Estimates for ideal, clean interfaces

Crystal  Theory  Remark  Work of separation [J/m²]
Pnma Pt2Ge3(100) on P4/mbm Nb3Si2(110)  ML-r2SCAN+rVV10  -  3.95
hexagonal lanthanum(0001) on a tetragonal dysprosium oxytelluride (101) substrate  ML-r2SCAN+rVV10  this method failed a lab check: work of separation  1.72
tetragonal Ti₅Si₄(001) on a tetragonal Ca₄Sb₂O(001) substrate  ML-r2SCAN+rVV10  this method failed a lab check: work of separation  1.58
monoclinic InGa₃N₄(010) [wurtzite (11-20)] on a rhombohedral RbErO₂(0001) substrate  ML-r2SCAN+rVV10  -  0.47
hexagonal niobium gallium carbide (0001) on a hexagonal NdGa₂(101̄1) substrate  ML-r2SCAN+rVV10  -  3.38
kagome CoSn(101̄0) on an orthorhombic Bi₂GeO₅(110) substrate  ML-r2SCAN+rVV10  this method failed a lab check: work of separation  1.43
Cmcm CrB(010) on P6/mmm SrAg5(0001)  ML-r2SCAN+rVV10  -  2.61
orthorhombic Y₄C₅(010) on a trigonal Co₂AlSi₂(112̄0) substrate  ML-r2SCAN+rVV10  -  2.74